Approximate values from a learned model for possibly hypothetical materials (not simulated directly):

| Compound | Functional | Remark | Work of separation [J m⁻²] |
|---|---|---|---|
| P21/c LaTaO4(100) on F-43m AlSb(110) | ML-r2SCAN+rVV10 | this method failed a lab check | 0.9 |